Estimates for ideal, clean interfaces

ML-predicted r²SCAN+rVV10 predicts that Fm-3m Rh(111) on P63/mmc Ti(0001) has a work of separation of 6.19 J m-2. ML-predicted r²SCAN+rVV10 predicts that Fm-3m CoSi2(111) on P4/mbm Ta3B2(110) has a work of separation of 4.18 J m-2. ML-predicted r²SCAN+rVV10 predicts that Nb(110) (Im-3m) on a V2C(010) (Pbcn) substrate has a work of separation of 4.93 J m-2. ML-predicted r²SCAN+rVV10 predicts that P-4m2 InGaP2(001) [zincblende (100)] on F-43m GaP(110) has a work of separation of 1.05 J m-2.